Ba3Pt2O6 (#2) by ML-r2SCAN → effective mass of electrons 3.4 mₑ
Si3H5F5Sc2S2V2 (#4) by ML-r²SCAN+rVV10 → effective mass of electrons 3.3 mₑ
CaIn2N2 (#1) by ML-r2SCAN → effective mass of electrons 0.210 mₑ
Rb2NaLiPb2O4 (#12) by ML-r²SCAN+rVV10 → effective mass of electrons 0.78 mₑ
TlBiHf2Te6 (#148) by ML-r²SCAN, without spin-orbit coupling, over all directions → effective mass of electrons 0.73 mₑ
Na6SbP (P-6m2) by ML-r²SCAN+rVV10 → effective mass of electrons 0.129 mₑ
Cs3KZn7Ni7P14S46 (#4) by ML-r²SCAN+rVV10 → effective mass of electrons 16.5 mₑ
KYS2O8 (#60) by ML-r2SCAN → effective mass of electrons 4.6 mₑ
K2Rb2CrAuBr8 (P21) by ML-r²SCAN+U+rVV10 → effective mass of electrons 5.6 mₑ
Ba7SrMg4W4O24 (Cm) by ML-r2SCAN → effective mass of electrons 1.53 mₑ
Ac3SbS6 (#166) by ML-HSE06 with spin–orbit coupling → effective mass of electrons 0.80 mₑ
C12H13Br2OAs (#9) by ML-r²SCAN+rVV10 → effective mass of electrons 4.5 mₑ
Pr2MgNiO6 (R-3) by ML-r2SCAN → effective mass of electrons 1.52 mₑ
CaHfMg2GaN4 (#12) by ML-r2SCAN → effective mass of electrons 0.68 mₑ
Tl2MgGeS4 (I-42m) by ML-r²SCAN+rVV10 → effective mass of electrons 0.43 mₑ
Cd2Zn3Se3S2 (P21) by ML-r²SCAN, without spin-orbit coupling, over all directions → effective mass of electrons 0.155 mₑ